## Cr4Ni6Sn3GePt18 (P1)
ML-DFT-r2SCAN results
B_0: 204 GPa